Values estimated by a neural network for materials that may not exist (not calculations)

Formula & Symmetry & System & Functional & Remark & Result \\
\hline
Li$_5$(O$_2$)$_6$ & P2/m & - & ML-DFT (r2SCAN) & - & electron-phonon resistivity at 300 K 91 μΩ cm \\
LaPb$_3$(100) on a cubic SrZrO$_3$(100) substrate & - & - & ML-r²SCAN+rVV10 & this method failed a lab check & interfacial work of separation 1.32 J m-2 \\
InGa$_4$Se$_7$ (indium gallium selenide) & Pmn2$_1$ & - & ML-r²SCAN+rVV10 & - & m$_h$* 5.1 mₑ \\
RaSi(PO4)2 & C2/m & - & ML-DFT (r2SCAN) & - & total (electronic + ionic) dielectric constant 8.2 \\
Ba$_2$GaMoO$_6$ (barium gallium molybdenum oxide) & I4/mmm & migration of the molybdenum vacancy, ion charge: 2, path: the easiest & ML-r²SCAN on a learned potential's paths & - & migration energy 3.22 eV \\
NaBiCu$_2$F$_8$ (sodium bismuth copper fluoride) & I422 & - & ML-hybrid DFT (HSE06) & - & ion-clamped dielectric constant 2.52 \\
PbS(111)/InGaN$_2$(110) [wurtzite (10-10)] heterojunction & - & - & ML-r²SCAN+rVV10 with HSE06 band edges & - & valence band offset (film relative to the substrate) 1.28 eV \\
CsCuMgS$_2$ (cesium copper magnesium sulfide) & I$\bar{4}$m2 & - & ML-DFT (r2SCAN) & - & ΔH$_f$ -1.19 eV atom⁻¹ \\
Ca(111) on LaScO$_3$(100) (orthorhombic perovskite type) & - & - & ML-r²SCAN+rVV10 & this method failed a lab check & interfacial work of separation 1.20 J m-2 \\
CaAgAs (calcium silver arsenide) & P4/nmm & temperature: 300 & ML-DFT (r2SCAN) & - & r2SCAN-BTE orientationally averaged lattice thermal conductivity at room temperature in the isotopically pure limit 1.23 W m-1 K-1 \\
2L-CaFCl & - & - & ML-r²SCAN+rVV10 & this method failed a lab check & work of adhesion 0.290 J m-2 \\
intermetallic GaAl$_8$(114) & I4/mmm & - & ML-BEEF-vdW, on RPBE's structures & - & ΔE_CO* (BEEF-vdW) -0.61 eV \\
SrTa2O6 & P-31m & Ta and Sr on each other's sites, charge: 0 & ML-DFT (r2SCAN) & - & ΔE for site exchange of a nearby atom pair 6.17 eV \\
K$_2$(TaO$_3$)(Ta$_3$) & P$\bar{4}$2$_1$m & - & ML-hybrid DFT (HSE06) & - & estimated energy band gap 0.00 eV \\
monolayer SnSe2 on Pd(111) & - & - & ML-r²SCAN+rVV10 with HSE06 band edges & this method failed a lab check & electron barrier height 0.15 eV \\
Cd(10$\bar{1}$1) contact on LaCuO$_2$(01$\bar{1}$2) & - & - & ML-r²SCAN+rVV10 with HSE06 band edges & this method failed a lab check & electron barrier height 1.42 eV \\